Surrogate-model predictions

* cubic Sc2O3 in Ia-3, Li on Sc's site next to interstitial Co: ML-estimated HSE06 hybrid DFT E_b (Fermi level at the conduction band minimum, positive if bound) 0.23 eV
* C in No. 227, complex of substitutional vanadium and fluorine at an interstitial site: estimated HSE06 hybrid DFT (remark: shallow levels aren't counted) trap depth E_c − E_t (−/2−) 0.35 eV